Properties predicted by machine learning for materials that may not exist

ML-r2SCAN meta-GGA gives a neutral vacancy on the As sublattice (v_As) in hexagonal V3Zr2As (P63/mmc, no. 194) (arsenic chemical potential at its upper limit) a formation energy of 4.48 eV.
ML-r2SCAN meta-GGA gives a neutral B vacancy in ErOB4 (Pbam) (B-rich) a formation energy of 1.94 eV.